ML-r2SCAN+U gives Cr1 La1 Mn1 O6 (P-31c) a gap to the next-higher conduction band in the same spin channel of 0.02 eV. ML-r2SCAN+U predicts that Ni3 O20 Si4 Sr2 Ti1 V1 (P21/c) has a gap to the next-higher conduction band in the same spin channel of 0.01 eV. ML-r2SCAN+U gives MgScCrO4 (Imma) a gap to the next-higher conduction band in the same spin channel of 0.03 eV. ML-r²SCAN gives O6 Ru1 Se2 (P21/c) a gap to the next-higher conduction band in the same spin channel of 0.03 eV.